# Predictions of a model fitted to DFT (not calculations)

1. AlNi2LaAs in P4/nmm: ML-DFT (r2SCAN) electronic DOS at the Fermi energy 0.61 per eV per atom
2. AgPt2Si4 in R-3m: ML-DFT (r2SCAN) electronic DOS at the Fermi energy 0.26 per eV per atom
3. CuIrRhSi in F-43m: ML-DFT (r2SCAN) electronic DOS at the Fermi energy 0.30 per eV per atom
4. Zr3S in I-4: ML-DFT (r2SCAN) electronic DOS at the Fermi energy 0.71 per eV per atom
5. InSnAgZr in F-43m: ML-DFT (r2SCAN) electronic DOS at the Fermi energy 0.38 per eV per atom
6. Bi2Ca6Te3S in C2/m: ML-r²SCAN+rVV10 electronic DOS at the Fermi energy 0.36 per eV per atom
7. Zn4IrNiY2 in Amm2: ML-DFT (r2SCAN) electronic DOS at the Fermi energy 0.57 per eV per atom
8. ScOSn in C2/m: ML-DFT (r2SCAN) electronic DOS at the Fermi energy 0.21 per eV per atom
9. In5Au2Zr4 in P2/m: ML-DFT (r2SCAN) electronic DOS at the Fermi energy 0.50 per eV per atom
10. BaIrLaSb2 in Pm-3m: ML-DFT (r2SCAN) electronic DOS at the Fermi energy 0.46 per eV per atom
11. Ti3Zn7Ag21As7Os2 in P4/mmm: ML-DFT (r2SCAN) electronic DOS at the Fermi energy 0.28 per eV per atom
12. CuPd2Ni3 in P4/mmm: ML-DFT (r2SCAN) electronic DOS at the Fermi energy 1.0 per eV per atom
13. Ba8Sb3Se4S in R-3m: ML-r²SCAN+rVV10 electronic DOS at the Fermi energy 0.42 per eV per atom
14. OsRuRe6 in Pmm2: ML-DFT (r2SCAN) electronic DOS at the Fermi energy 0.66 per eV per atom
15. Ag5Ba2P in I4mm: ML-DFT (r2SCAN) electronic DOS at the Fermi energy 0.25 per eV per atom
16. Ru12CuFe2 in Pmna: ML-DFT (r2SCAN) electronic DOS at the Fermi energy 0.9 per eV per atom